Output of a DFT surrogate for possibly hypothetical materials (not calculations):

## In0.875Al0.125P/In0.0625Al0.9375As0.5625P0.4375 interface, pseudomorphic on InP(001)
ML-HSE06 + spin-orbit coupling results
predicted Eg(In0.875Al0.125P): 1.59 eV

## ZnS/AlAs0.75Sb0.25 on ZnS0.4375Se0.5625(001)
ML-HSE06 + spin-orbit coupling results
predicted Eg(ZnS): 3.02 eV

## Cd0.125Mg0.875Se0.875Te0.125/In0.75Al0.25As interface, pseudomorphic on InP(110)
ML-HSE06 + spin-orbit coupling results
predicted Eg(Cd0.125Mg0.875Se0.875Te0.125): 2.78 eV

## Si0.78125Ge0.21875/Si0.96875Sn0.03125 interface, pseudomorphic on Si0.65625Ge0.34375(001)
ML-HSE06 + spin-orbit coupling results
predicted Eg(Si0.78125Ge0.21875): 0.97 eV

## AlP0.4375Sb0.5625/In0.5Al0.5As0.875Sb0.125 interface, pseudomorphic on GaSb(001)
ML-HSE06 + spin-orbit coupling results
predicted Eg(AlP0.4375Sb0.5625): 1.06 eV

## In0.5625Ga0.4375As/AlSb interface, pseudomorphic on GaSb(001)
ML-HSE06 + spin-orbit coupling results
predicted Eg(In0.5625Ga0.4375As): 0.249 eV

## Al0.125Ga0.875P/AlSb interface, pseudomorphic on Al0.4375Ga0.5625Sb(001)
ML-HSE06 + spin-orbit coupling results
predicted Eg(Al0.125Ga0.875P): 0.300 eV

## InP/Zn0.3125Cd0.6875Se interface, pseudomorphic on AlAs0.8125Sb0.1875(001)
ML-HSE06 + spin-orbit coupling results
predicted Eg(InP): 1.42 eV

## GaAs0.9375Sb0.0625/In0.3125Ga0.6875Sb on InP0.75Sb0.25(001)
ML-HSE06 + spin-orbit coupling results
predicted Eg(GaAs0.9375Sb0.0625): 0.275 eV

## In0.8125Al0.1875P/Si0.09375Ge0.90625 interface, pseudomorphic on AlAs(110)
ML-HSE06 + spin-orbit coupling results
predicted Eg(In0.8125Al0.1875P): 1.79 eV

## In0.125Al0.5625Ga0.3125N/In0.0625Al0.6875Ga0.25N interface, pseudomorphic on GaN(0001)
ML-HSE06 + spin-orbit coupling results
predicted Eg(In0.125Al0.5625Ga0.3125N): 3.71 eV

## In0.75Ga0.25As0.5P0.5/MgS0.4375Se0.5625 interface, pseudomorphic on Ge(110)
ML-HSE06 + spin-orbit coupling results
predicted Eg(In0.75Ga0.25As0.5P0.5): 1.03 eV

## Si0.46875Ge0.53125/Si0.78125Ge0.21875 interface, pseudomorphic on Ge(001)
ML-HSE06 + spin-orbit coupling results
predicted Eg(Si0.46875Ge0.53125): 0.67 eV

## In0.5Ga0.5As/Al0.75Ga0.25Sb interface, pseudomorphic on In0.25Al0.75As(001)
ML-HSE06 + spin-orbit coupling results
predicted Eg(In0.5Ga0.5As): 0.72 eV

## In0.125Ga0.875As0.6875P0.3125/MgS0.625Se0.375 interface, pseudomorphic on In0.25Ga0.75As(001)
ML-HSE06 + spin-orbit coupling results
predicted Eg(In0.125Ga0.875As0.6875P0.3125): 1.17 eV

## Si0.5Ge0.5/Si0.21875Ge0.78125 interface, pseudomorphic on Si(001)
ML-HSE06 + spin-orbit coupling results
predicted Eg(Si0.5Ge0.5): 0.78 eV